Machine-learning estimates, not calculations

estimated HSE06 run on ZnSe (F-43m), C migration by the interstitial mechanism, zinc-blende, charge -2 finished: migration barrier = 1.11 eV
ML-predicted HSE06 run on ZrO2 (P42/nmc), C migration by the interstitial mechanism, tetragonal, charge -2 finished: migration barrier = 1.55 eV
ML-predicted HSE06 run on zinc-blende ZnTe (F4̄3m), vacancy-mediated Hf diffusion on the Zn sublattice, charge state 0 finished: migration barrier = 1.5 eV
estimated r²SCAN run on 4H-SiC (P6₃mc), vacancy-mediated Cl diffusion on the C sublattice, charge state 0 finished: migration barrier = 3.38 eV
ML-estimated r²SCAN run on rutile GeO₂ (P4₂/mnm), Br hopping between interstitial positions, charge state -1 finished: migration barrier = 0.37 eV